Neural-network predictions for materials that may not exist (not simulated directly).

GaAs0.6875Sb0.3125/In0.1875Al0.8125As on InP(001) | ML-HSE06 + spin-orbit coupling (remark: this method failed a lab check) | electron barrier from the first layer into the second: 0.43 eV
TiC (100)/1L MoSSe (S side down) junction | ML-r2SCAN+rVV10 with HSE06 band edges (remark: this method failed a lab check) | electron barrier: 0.35 eV
Zr8Co4Cu2S11 (C2, No. 5) | ML-r²SCAN | mean linear thermal expansion at 300 K: 9.9 ppm/K
Ga27As26N (P1, No. 1), H_i defect | ML-r2SCAN with HSE06 band edges (remark: further charges may be stable) | transition level above valence band (+1/0): 0.98 eV
LiPd5Se8 (C2/m, No. 12), (201) surface | ML-r²SCAN | surface energy: 0.39 J/m²
Sb2Gd3I2 (R-3m) | ML-r2SCAN+D4 | formation energy: -1.42 eV per atom
CdS (0001)/ScNi2Ga interface | ML-r²SCAN | interface energy: -1.19 J/m²
Si3MoSe8 (P-6m2, No. 187) | ML-r²SCAN | electronic permittivity by r2SCAN: 8.3
amorphous Mn52Zn37Sn11 oxide | ML-r²SCAN (remark: a learned potential made the glass) | static dielectric constant: 13.9
Ni2Ga2Cu (P3m1, No. 156), (10-10) surface | ML-r²SCAN | adsorption energy of C by r2SCAN: 3.08 eV
Y3Ga3PdRu (Fm-3m, No. 225), Pd and Ga on each other's sites, charge: 0 | ML-r²SCAN | energy to exchange two nearby atoms: 0.72 eV
amorphous SiO2/HfO2 with a mixed-oxide dipole layer (75% Na, 25% W) | ML-r²SCAN (remark: a learned potential made the glass; this method failed a lab check; the HfO2 is largely crystalline) | threshold shift: -1.351 V
Zr2Ti8RuW (P-3m1, No. 164) | ML-r²SCAN | bulk modulus: 127 GPa
tetragonal CdGeAs2 (100)/RbYO2 (0001) [R-3m], coincidence cell 2 | ML-r2SCAN+rVV10 (remark: this method failed a lab check) | work of separation: 0.33 J/m²
YMg2V2AuO9 (Cm, No. 8), (110) surface | ML-r²SCAN | ionization energy: 6.07 eV
AgCuPO4 (Pbca), (100) surface | an ML model of the study of adsorption in HSE06+D4 (starting from r2SCAN+rVV10's structures) | adsorption energy of S by HSE06+D4: 0.65 eV